ML estimates for materials that may not exist (not calculations)

We ran ML-r2SCAN meta-GGA on CoAuZn5 in P4/mmm and found that its shear modulus G is 38.5 GPa.
When Tl₄Ge₃Te₂Pd₂Cl₁₆ in Cmcm, #63 is calculated with ML-HSE06 hybrid DFT, the predicted band gap is 1.88 eV.
When the GeAsSe (001)/Sr₂PdO₃ (001) interface is calculated with ML-r²SCAN+rVV10 (remark: this method failed a lab check), the W_sep is 0.41 J m⁻².
When NaLiZrSe₃ in P2₁/m, #11 is calculated with ML-r2SCAN meta-GGA (remark: without LO-TO splitting), the highest-frequency Γ mode without LO–TO splitting is 334 1/cm.
We ran ML-r²SCAN with HSE06 band edges on the Ni₂Ga₃–AlGaN₂ (0001) interface (remark: this method failed a lab check) and found that its φBn is 1.80 eV.
When a (100)-oriented surface of Cr₂(PSc₄)(P₂Sc₇) in C2/c, #15 is calculated with ML-r2SCAN meta-GGA, the vacuum work function is 3.10 eV.
We ran ML-r²SCAN with HSE06 band edges on a Ge dopant on an Al site in CuAlSeS in I2₁2₁2₁, #24 (growth conditions most conducive to defect formation) (remark: further charges may be stable) and found that its defect formation energy at mid-gap is 0.92 eV.
When CaNiAl4 in Pmma is calculated with ML-r2SCAN meta-GGA, the shear modulus G is 60 GPa.
We ran ML-r2SCAN meta-GGA on amorphous Si47Al40V13 oxynitride with 34% N (remark: a learned potential made the glass) and found that its ΔEf is -2.27 eV/atom.
We ran ML-r²SCAN+rVV10 with HSE06 band edges on P63/m Si3N4(0001) on Pbam Bi2Al4O9(010) and found that its barrier height for holes going from Si₃N₄ to Bi₂Al₄O₉ is 1.48 eV.
When BaPTe₃ in Cm, #8 is calculated with ML-r²SCAN, quasi-harmonic to first order, the mean linear thermal expansion coefficient at 300 K from r2SCAN is 21.0 10⁻⁶/K.
We ran ML-r²SCAN+rVV10 on amorphous Sb42Ge8Te50 (remark: a learned potential made the glass) and found that its energy of formation is 0.04 eV/atom.